Approximate values: calculated results with some random noise added.

The approximate DFT-r2SCAN functional places the dopant energy at the interface relative to that in bulk InP for Te incorporated on As or P sites at the In0.5Al0.5As/InP(001) heterojunction interface (1.43×10¹⁴ per cm²) at about 0.02 eV.
What does approximate r2SCAN with HSE06 band edges give for the n-type Schottky barrier height of InAlP2(110) with a Ru2P overlayer (remark: this method failed its lab check)? about 0.44 eV.
Question: For the β-(AlxGa1−x)2O3 (x = 0.125)/β-AlGaO3 heterojunction, strained to β-Ga2O3 (−201) (remark: this method failed a lab check: barrier for holes), what is the valence band step from β-AlGaO3 to β-Al0.25Ga1.75O3 in approximate dielectric-dependent hybrid + spin-orbit coupling? Answer: about 0.08 eV.
The E_mig for 3D diffusion for migration of the nitrogen interstitial in tetragonal zirconium silicate (#141, zircon-type, triply negative), according to approximate DFT-HSE06, is 1.3 eV.
The approximate r2SCAN (Ansatz, on a learned potential's structure, mesh ang: 32) value of the E_seg per defect for a (10-15) grain boundary in ruthenium doped interstitially with sulfur at position 2 is about -2.1 eV.
This section concerns P-3m1 PtSe2(0001) on Cmc21 Ag2GeS3(010) (remark: this method failed a lab check: a barrier's change between two metals on one substrate), whose n-type Schottky barrier height in approximate r2SCAN+rVV10 with HSE06 band edges is 0.91 eV.
What does approximate DFT-HSE06 give for the dopant energy at the interface relative to that in bulk GaAs of Se incorporated on the As sublattice at the In0.25Ga0.75As-on-GaAs(001) interface (1.56×10¹⁴ per cm²)? -0.1 eV.
Based on approximate DFT-r2SCAN, the impurity energy difference (In0.5Ga0.5P bulk minus GaAs bulk) for interstitial Cu at the In0.5Ga0.5P/GaAs(001) interface (1.56×10¹⁴ per cm²) is estimated at -0.24 eV.
Modelling Bi(0001) on top of ZrO2(110) (polar orthorhombic hafnia type) (remark: this method failed a lab check: a work of adhesion's change between two substrates) with approximate r2SCAN+rVV10, one finds that the interfacial cleavage energy is about 0.37 J/m².
At the approximate r2SCAN (Ansatz, on a learned potential's structure, mesh ang: 32) level, the E_seg per defect for a Σ19(331) grain boundary in Rh with substitutional F at the loose site is about -2.4 eV.
For the binding energy Eb (positive = bound) for neutral defects of the complex formed by hafnium substituting for silicon and oxygen substituting for nitrogen in beta-silicon nitride (#176) (remark: the host may rearrange around O_N(0)), approximate DFT-HSE06 yields 0.83 eV.
As for the complex formed by germanium substituting for aluminum and an interstitial hydrogen atom in wurtzite aluminum nitride (#186), the ε(+2/0) − Ev with approximate PBE0 comes out at 2.9 eV.
Approximate DFT-HSE06 | the complex formed by nitrogen substituting for arsenic and tin substituting for gallium in ZB gallium arsenide | ε(+1/0) − Ev | 0.80 eV
The approximate DFT-HSE06 ε(+6/+4) − Ev for the complex formed by nitrogen substituting for oxygen and a vacant oxygen site in monoclinic IGZO (#10, an ordered alloy) (remark: N_O–v_O(+6) may not be converged; the host may rearrange around N_O–v_O(+4); N_O–v_O(+4) may not be converged) is 0.53 eV.
The value we adopt for the approximate DFT-HSE06 binding energy Eb (positive = bound) for neutral defects of the complex formed by magnesium substituting for gallium and scandium substituting for gallium in hexagonal gallium nitride is about -0.25 eV.
Applied to interstitial Cl at the In0.5Al0.5As/In0.5Ga0.5As(001) interface (1.44×10¹⁴ per cm²), approximate DFT-HSE06 gives the impurity energy difference (In0.5Al0.5As bulk minus In0.5Ga0.5As bulk) as -0.16 eV.
Going by approximate DFT-HSE06, the energy for Ge-site substitution in the third atomic layer of Ge with respect to the main interfacial site for substitutional Sb on the Ge site at the GaAs/Ge(001) interface (1.55×10¹⁴ per cm²) should be about 0.1 eV.
Next is the complex formed by magnesium substituting for aluminum and a vacant aluminum site in rhombohedral lanthanum aluminate (#167), where approximate DFT-r2SCAN puts the lowest energy found at a separation of 5.36 Å relative to the nearest-neighbor pair (charge state -4) at -0.23 eV.
